compound  symmetry  functional  bulk over shear modulus
cubic PtNi4W  F-43m, #216  ML-r2SCAN  2.1
Ag2InGaS4  I-4  ML-r2SCAN  3.8
orthorhombic In10Zn3Mg2La  F222, #22  ML-r2SCAN  3.5
rhombohedral Ir2MoZn4  R-3m, #166  ML-r2SCAN  3.2
tetragonal NiFeZrP2  I-4m2, #119  ML-r2SCAN  1.9
ZrOs2  P63/mmc  ML-r2SCAN  3.1
cubic ordered Sr0.75Ba0.25O  Pm-3m, #221  ML-r2SCAN  1.6
Ca(AsF6)2  P-1  ML-r2SCAN+rVV10  1.9
orthorhombic Mn4V3Ta  Pmmm, #47  ML-r2SCAN  1.15
orthorhombic La2Mg5Si2N8  Pbcn, #60  ML-r2SCAN  1.7
TeH16C7NO  P21212  ML-r2SCAN  1.9
orthorhombic Sc4Sb3Te  Pmm2, #25  ML-r2SCAN  1.6